Crystal; Theory; Remark; Hole barrier from the first layer into the second [eV]
Al0.875In0.125As/Ga0.5Al0.5As heterojunction grown on In0.5Al0.5P(001); ML-HSE06 + spin-orbit coupling; this method failed a lab check; -0.2
InP/In0.125Al0.875As0.625Sb0.375 heterojunction grown on InP(001); ML-HSE06 + spin-orbit coupling; this method failed a lab check; -0.4